Approximate values: calculated results with some random noise added.

For the Li_i-Zr_Hf complex in monoclinic HfO2 (P2_1/c, monoclinic) (remark: some electrons of Zr_Hf–Li_i(0) may be the host's own), approximate HSE06 gives the binding energy (positive if they attract) (between neutral defects) as -0.40 eV.
Our approximate HSE06 estimate of the binding energy (positive if they attract) (between neutral defects) for the V_Si-C_Si complex in 4H-SiC (remark: C_Si–v_Si can rearrange into a lower defect; v_Si can rearrange into a lower defect) is about 0.63 eV.
For the Bi_Si-B_Si complex in diamond cubic Si (Fd-3m, cubic), approximate HSE06 gives the binding energy (positive if they attract) (between neutral defects) as about 2.2 eV.
Within the approximate HSE06 approximation, the binding energy (positive if they attract) (between neutral defects) for Sn on Ge's site next to interstitial Li in diamond-cubic Ge (Fd-3m) takes the value 0.13 eV.
For reference, the approximate HSE06 binding energy (positive if they attract) (between neutral defects) for the Sn_Ga-S_As complex in zinc blende GaAs is 0.7 eV.
With the approximate HSE06 functional, the binding energy (positive if they attract) (between neutral defects) for the Si_Hf-P_Si complex in zircon-type HfSiO4 works out to about 1.74 eV.
At the approximate HSE06 level, the binding energy (positive if they attract) (between neutral defects) for the S_O-Fe_Ga complex in beta-Ga2O3 (C2/m, monoclinic) is 0.11 eV.
Within approximate HSE06, the binding energy (positive if they attract) (between neutral defects) for the N_i-Sc_Ga complex in hexagonal GaN comes to 0.6 eV.
Entry for the H_i-V_Si complex in α-quartz SiO2: approximate HSE06 binding energy (positive if they attract) (between neutral defects) = 4.8 eV.
In the approximate HSE06 description of N on O's site next to N on O's site in Si2N2O (Cmc21), the binding energy (positive if they attract) (between neutral defects) is about 0.7 eV.
Approximate HSE06 | the B_Ga-B_Ga complex in wurtzite GaN (P6_3mc, hexagonal) | binding energy (positive if they attract) (between neutral defects) | about -0.65 eV
Our approximate HSE06 estimate of the binding energy (positive if they attract) (between neutral defects) for the V_As-O_As complex in zinc blende GaAs (remark: the host may rearrange around O_As–v_As(0); O_As–v_As can rearrange into a lower defect; v_As can rearrange into a lower defect) is about 1.87 eV.
The table lists the approximate HSE06 binding energy (positive if they attract) (between neutral defects) for the O_P-Cd_In complex in zinc blende InP as 1.58 eV.
With approximate HSE06, the binding energy (positive if they attract) (between neutral defects) for Be on Ga's site next to a vacancy of Ga in zinc-blende GaSb (F-43m) (remark: Be_Ga–v_Ga(-1) may not be converged) is 0.40 eV.
We consider the Sn_Si-Pt_Si complex in diamond cubic Si (Fd-3m, cubic), for which the approximate HSE06 binding energy (positive if they attract) (between neutral defects) is about -0.27 eV.
Property: binding energy (positive if they attract) (between neutral defects); system: the H_i-H_i complex in theta-Al2O3; approximate HSE06 value: about 2.9 eV.
Q: What is the approximate HSE06 binding energy (positive if they attract) (between neutral defects) for F on O's site next to In on Zn's site in wurtzite ZnO (P63mc)? A: -1.3 eV.
